Source of all values: a machine-learned model estimating the named method's output, not calculations or measurements. Some random noise has been added.

As for the first-neighbour pair formed by one As atom in place of a host La atom and substitutional Ge on the La site in hexagonal La2O3, the binding energy (cost of moving the two defects far apart, all species neutral) with ML-HSE06 comes out at 0.5 eV.
The ML-HSE06 functional places the defect-defect binding energy for AlN with the Co interstitial sitting right next to the Mg_Al substitutional defect (remark: all defects neutral) at about 5.01 eV.
For the pair binding energy (energy of the isolated neutral defects minus that of the neutral pair) for substitutional Al on the Sn site paired with a single Pt atom replacing Sn at nearest-neighbour distance in SnO2, the ML-HSE06 value is 0.79 eV.
At the ML-HSE06 level, the neutral binding energy (referenced to the two isolated neutral defects, positive if pairing is favoured) for the Ba-on-Zn substitution directly beside the Sc_Zn substitutional defect in wurtzite ZnO is 0.5 eV.
Result for the F interstitial and an extra B atom between lattice sites on neighbouring sites in 3C-SiC, ML-HSE06 level, neutral binding energy (referenced to the two isolated neutral defects, positive if pairing is favoured): 2.21 eV.
Using ML-HSE06, we find that the defect-defect binding energy for interstitial Li directly beside a single Pt atom replacing C in C (Fd-3m) (remark: all defects neutral) is 2.6 eV.
